1. orthorhombic Dy2SrO4 [Pnma]: ML-r2SCAN meta-GGA E_form -3.7 eV per atom
2. 1L h-BN supported on palladium(100): ML-r2SCAN+rVV10 unrelaxed work of separation W_sep 0.6 J/m2